Machine-learning estimates for materials that may not exist (not simulated directly)

[ML-r2SCAN+rVV10 shifted to the HSE06 gap] C12H9N5PtS2 (P-1, No. 2): photon energy at which the direct absorption coefficient reaches 1 μm⁻¹ = 2.84 eV
[ML-r2SCAN+U shifted to the HSE06 gap] Cs5ZnNi4F15 (P21): photon energy at which the direct absorption coefficient reaches 1 μm⁻¹ = 6.39 eV
[ML-r2SCAN shifted to the HSE06 gap] N6Ti2Zn3Zr (C2/m, No. 12): photon energy at which the direct absorption coefficient reaches 1 μm⁻¹ = 2.59 eV
[ML-r2SCAN+U shifted to the HSE06 gap] CsHo4Na2O8Rb (C2/m, No. 12): photon energy at which the direct absorption coefficient reaches 1 μm⁻¹ = 5.48 eV
[ML-r2SCAN+rVV10 shifted to the HSE06 gap] Ag2AlBiTe4 (I-42m, No. 121): photon energy at which the direct absorption coefficient reaches 1 μm⁻¹ = 1.26 eV
[ML-r2SCAN+U shifted to the HSE06 gap] CrO4RuTl (Pnma, No. 62): photon energy at which the direct absorption coefficient reaches 1 μm⁻¹ = 1.68 eV
[ML-r2SCAN shifted to the HSE06 gap] Na2O5Te2 (C2/c, No. 15): photon energy at which the direct absorption coefficient reaches 1 μm⁻¹ = 4.33 eV
[ML-r2SCAN+rVV10 shifted to the HSE06 gap] KRbS3 (Cmc21, No. 36): photon energy at which the direct absorption coefficient reaches 1 μm⁻¹ = 2.68 eV
[ML-r2SCAN shifted to the HSE06 gap] NaPbBiF8 (I-4): photon energy at which the direct absorption coefficient reaches 1 μm⁻¹ = 4.34 eV
[ML-r2SCAN shifted to the HSE06 gap + spin-orbit coupling] MgP4O11 (P21/c): photon energy at which the direct absorption coefficient reaches 1 μm⁻¹ = 7.84 eV
[ML-r2SCAN+rVV10 shifted to the HSE06 gap] Br5K2NORu (I23, No. 197): photon energy at which the direct absorption coefficient reaches 1 μm⁻¹ = 2.99 eV
[ML-r2SCAN shifted to the HSE06 gap] Ga6O12SZn4 (I-43m, No. 217): photon energy at which the direct absorption coefficient reaches 1 μm⁻¹ = 3.86 eV
[ML-r2SCAN shifted to the HSE06 gap] Ra3Zn6Sb2As4 (I-43m): photon energy at which the direct absorption coefficient reaches 1 μm⁻¹ = 1.04 eV
[ML-r2SCAN shifted to the HSE06 gap + spin-orbit coupling] C4H20Br8N2O4Sb2 (P21/c): photon energy at which the direct absorption coefficient reaches 1 μm⁻¹ = 2.88 eV
[ML-r2SCAN+rVV10 shifted to the HSE06 gap] Cr2O11Se2Sr (P-1, No. 2): photon energy at which the direct absorption coefficient reaches 1 μm⁻¹ = 2.69 eV
[ML-r2SCAN+rVV10 shifted to the HSE06 gap] As2Sr3 (R-3c, No. 167): photon energy at which the direct absorption coefficient reaches 1 μm⁻¹ = 1.53 eV